Machine-learning estimates, not calculations

estimated HSE06 run on monoclinic HfO2, F–N defect pair (F_i–N_i) finished: binding energy (positive if they attract) (between neutral defects) = 2.26 eV
ML-predicted HSE06 run on 4H-SiC, Be–Sb defect pair (Be_Si–Sb_Si) finished: binding energy (positive if they attract) (between neutral defects) = 3.4 eV